cubic Nb$_{2}$Ru$_{6}$B (Fm$\bar{3}$m, cubic) by ML-r2SCAN meta-GGA => shear modulus 151 GPa